Approximate values from a learned model for known or invented materials (not calculations).

crystal, space group, system, functional, remark, result
sodium lithium cadmium iodide Na3Li3CdI8, Pmm2, -, ML-r2SCAN, -, CBM effective mass 0.48 m0
La in Pd at 650 K, -, -, ML-r2SCAN, -, free energy of solute segregation to grain boundaries -0.93 eV
Li2Si4O9, P-3c1, (10-14) surface, ML-r2SCAN, -, VBM depth below vacuum 6.82 eV
"largely disordered Au3Al/a-Al2O3, with 4.5 O/nm² at the interface", -, -, ML-r2SCAN, a learned potential made the glass, unrelaxed work of separation 3.72 J m⁻²
nickel lead oxide NiPbO3, C2/c, (130) facet, ML-r2SCAN, -, surface formation energy 0.96 J m⁻²
IGZO glass (Ga:In:Zn = 54:36:10), -, -, ML-r²SCAN+rVV10, a learned potential made the glass, per-atom formation energy -1.89 eV/atom
lithium magnesium protactinium selenide Li2Mg3PaSe6, Cc, -, ML-HSE06, -, high-frequency relative permittivity 5.44
bilayer AcMn2Se, -, -, ML-r²SCAN+rVV10, this method failed a lab check, work of adhesion 0.382 J m⁻²
rhombohedral MoS2(0001) on a hexagonal HfB2(0001) substrate, -, -, ML-r²SCAN+rVV10, this method failed a lab check, interfacial work of separation 2.43 J m⁻²
PNS, R-3m, -, ML-r²SCAN+rVV10, -, hole effective mass 1.40 m0
C18H16N2S2, P2_1/c, -, ML-r²SCAN+rVV10, -, hole effective mass 6.0 m0
MoO2(100)/Sr(111) interface, -, -, ML-r²SCAN+rVV10, this method failed a lab check, interfacial work of separation 2.14 J m⁻²
amorphous Hf76Nb15Na9 oxide, -, -, ML-r²SCAN+rVV10, a learned potential made the glass, density 8.26 g/cc
Na2Al9V2Ga9Cu2, Pm, -, ML-r2SCAN, -, electron-phonon resistivity at 300 K 40.2 μΩ·cm
amorphous Hf79Nb16Zr5 oxide, -, -, ML-r²SCAN+rVV10, a learned potential made the glass, elastic modulus 139 GPa
sodium thallium zinc fluoride Na4TlZnF10, P-1, -, ML-HSE06, -, high-frequency relative permittivity 2.34
lanthanum iridium antimonide LaIrSb2, Cmmm, (130) facet, "ML-BEEF-vdW, on RPBE's structures", -, adsorption energy ΔE_H calculated with the BEEF-vdW functional -0.36 eV
"Si-S-Ge-Se glass (29 at.% S, 21 at.% Ge and 21 at.% Se, balance Si)", -, -, ML-r²SCAN+rVV10, a learned potential made the glass, density 3.08 g/cc
TiS3 monolayer in contact with 1T-TaSe2, -, -, ML-r²SCAN+rVV10 with HSE06 band edges, this method failed a lab check, n-SBH 0.45 eV
thallium molybdenum oxide Tl2Mo3O12, C2/c, -, ML-r²SCAN+U, -, modulus of rigidity (G) 20.4 GPa
intermetallic Rh5CuAl6, Immm, -, ML-r2SCAN, -, bulk elastic modulus 198 GPa
HfSi2(101)/Pt3Sn(111) interface, -, -, ML-r²SCAN+rVV10, this method failed a lab check, interfacial work of separation 3.32 J m⁻²
amorphous Si55Cu45 oxynitride with 20% N, -, -, ML-r²SCAN with HSE06's shift, a learned potential made the glass; this method failed a lab check, predicted Tauc band gap 3.94 eV
LiBa4MnWTeO12, P-3m1, -, ML-r²SCAN+U, -, hole effective mass 6.2 m0
palmierite-type Sr3V2O8(01-12) on a rhombohedral Cs2O(0001) substrate, -, -, ML-r²SCAN+rVV10, this method failed a lab check, interfacial work of separation 0.35 J m⁻²
NaGaS2, P-1, -, ML-r²SCANh, -, εs 9.2
Rb2Po5, C2/m, -, ML-r²SCAN+rVV10, -, bulk elastic modulus 18.7 GPa
Sb2MnTeO6, I-42m, -, ML-r²SCAN+U, -, CBM effective mass 0.93 m0
intermetallic La4Ag2In5, Fmmm, -, ML-r2SCAN, -, Drude plasma frequency 2.65 eV
Ti4GeN2, Cmcm, "neutral nitrogen vacancy (V_N), nitrogen-rich environment", ML-r2SCAN, -, formation enthalpy 4.01 eV
Fm-3m Co2MnSi(110) on I41/a CaMoO4(112), -, -, ML-r²SCAN+rVV10, this method failed a lab check, interfacial work of separation 0.94 J m⁻²
Ge2TeO, Pm, (100) facet, ML-r²SCAN+rVV10, -, surface formation energy 0.25 J m⁻²